Output of a DFT surrogate (not first-principles results):

ML-r²SCAN+rVV10 with HSE06 band edges run on Pcca BiGaO3(010) on R-3m RbTmS2(0001) (remark: 4f levels left out) finished: VBO (BiGaO₃ relative to RbTmS₂) = -0.99 eV
ML-r²SCAN+D3 run on amorphous Si–Sb–Te–Se (24 at.% Si, 28 at.% Sb, 11 at.% Te and 37 at.% Se) (remark: a learned potential made the glass) finished: per-atom formation energy = -0.13 eV/atom
ML-r²SCAN+U run on NiV2Sn2O10 (Pm) (remark: without LO-TO splitting) finished: highest optical phonon frequency at Γ = 868 cm⁻¹
ML-HSE06 + SOC run on Ga₀.₃₇₅In₀.₆₂₅As/In₀.₈₁₂₅Ga₀.₁₈₇₅As₀.₆₂₅P₀.₃₇₅, strained to InAs (001) (remark: this method failed a lab check) finished: VBO (In₀.₆₂₅Ga₀.₃₇₅As relative to In₀.₈₁₂₅Ga₀.₁₈₇₅As₀.₆₂₅P₀.₃₇₅) = 0.13 eV